Within ML-r2SCAN+D4, the (21-31) surface of Na2PtI6 (space group R-3) is found to have an ionization energy of 6.26 eV.
Within ML-r2SCAN, the (121) surface of Y2Te2S (space group Pbcn) is found to have an ionization energy of 5.42 eV.
The (010) surface of CaMn2N3 (space group P2/c) was studied in ML-r2SCAN, where its ionization energy equals 3.32 eV.
Within ML-r2SCAN+U, the (0001) surface of IrMnO3 (space group R-3) is found to have an ionization energy of 4.21 eV.